Estimated by a model fitted to DFT

[ML-r2SCAN+rVV10] MnIr (110)/Zr5Te6 (10-10) interface: W_sep = 2.59 J m⁻²
[ML-r2SCAN+rVV10] Pm-3m RuAl(100) on Pnma PrScO3(001) (remark: this method failed a lab check: work of separation): W_sep = 2.35 J m⁻²
[ML-r2SCAN+rVV10] F-43m InAs(110) on P-4m2 CdZnTe2(100) [zincblende (110)]: W_sep = 1.02 J m⁻²
[ML-r2SCAN+rVV10] aluminum antimonide (111)B/CaGa4O7 (20-1) interface: W_sep = 2.19 J m⁻²
[ML-r2SCAN+rVV10] tantalum (100)/Pt2Ge (10-10) interface: W_sep = 4.99 J m⁻²
[ML-r2SCAN+rVV10] Pm-3m HoHg(100) on P6/mmm SrAg5(10-10): W_sep = 2.39 J m⁻²
[ML-r2SCAN+rVV10] film of rhodium (111) on YB-terminated yttrium diboride (11−21) (remark: this method has passed no lab check, and failed one on pairs that react): W_sep = 4.77 J m⁻²
[ML-r2SCAN+rVV10] pentatungsten trisilicide (101)/lead (111) interface: W_sep = 2 J m⁻²
[ML-r2SCAN+rVV10] Fm-3m TiN(100) on P4/nmm BaHI(001) (remark: this method failed a lab check: work of separation): W_sep = 0.32 J m⁻²
[ML-r2SCAN+rVV10] P4/mcc TaTe4(110) on Cmcm YGe(111): W_sep = 1.05 J m⁻²
[ML-r2SCAN+rVV10] Zr2InN (0001)/InSbS3 (001) interface (remark: this method failed a lab check: work of separation): W_sep = 3.83 J m⁻²
[ML-r2SCAN+rVV10] diiridium phosphide (110)/rubidium oxide (110) interface (remark: this method failed a lab check: work of separation): W_sep = 1.24 J m⁻²
[ML-r2SCAN+rVV10] barium antimonate (11-20)/Mg2PN3 (100) interface: W_sep = 1.44 J m⁻²
[ML-r2SCAN+rVV10] R-3c LaCuO3(11-20) on Pnma IrSi(101): W_sep = 3.45 J m⁻²
[ML-r2SCAN+rVV10] Fm-3m Na2O(111) on P63mc ZnO(0001)A: W_sep = 1.24 J m⁻²
[ML-r2SCAN+rVV10] Sc5Ge3 (10-11)/CaCd2As2 (0001) interface (remark: this method failed a lab check: work of separation): W_sep = 1.6 J m⁻²
[ML-r2SCAN+rVV10] Au(001) on WSi2(001) (molybdenum disilicide structure) (remark: this method has passed no lab check, and failed one on pairs that react): W_sep = 2.88 J m⁻²
[ML-r2SCAN+rVV10] platinum diselenide (0001)/Hf5Te4 (110) interface: W_sep = 0.74 J m⁻²
[ML-r2SCAN+rVV10] titanium monoselenide (10-10)/cubic tantalum nitride (100) interface: W_sep = 1.33 J m⁻²
[ML-r2SCAN+rVV10] zirconium disilicide (001)/hexagonal cadmium sulfide (10-10) interface (remark: this method failed a lab check: work of separation): W_sep = 0.99 J m⁻²
[ML-r2SCAN+rVV10] Fd-3m Bi2Ir2O7(100) on Fm-3m NbC(100): W_sep = 1.82 J m⁻²
[ML-r2SCAN+rVV10] tetrapalladium sulfide (110)/YGa2 (0001) interface: W_sep = 3.97 J m⁻²
[ML-r2SCAN+rVV10] V(110) on MoC(10−10) (tungsten carbide structure) (remark: this method has passed no lab check, and failed one on pairs that react): W_sep = 6.78 J m⁻²
[ML-r2SCAN+rVV10] SrCu2O2 (100)/calcium orthostannate (010) interface: W_sep = 1.28 J m⁻²